Rough figures, taken from calculations and perturbed at random

Compound, Symmetry, System, Functional, Remark, Result
α-quartz silicon(IV) oxide, P3₂21, Zr_{Si}–Hᵢ, approximate HSE, -, binding energy of the complex for Zr_{Si}[0] + Hᵢ[-] ⇌ (Zr_{Si}-Hᵢ)[-] (> 0 is attractive) 0.66 eV
monoclinic gallium sesquioxide, -, Be_{Ga}–V_{Ga}, approximate HSE, Be_Ga–v_Ga(0) can rearrange into a lower defect; Be_Ga–v_Ga can rearrange into a lower defect; v_Ga(+1) can rearrange into a lower defect; the host may rearrange around v_Ga(+1); v_Ga can rearrange into a lower defect, binding energy of the complex for Be_{Ga}[-] + V_{Ga}[+] ⇌ (Be_{Ga}-V_{Ga})[0] (> 0 is attractive) 0.38 eV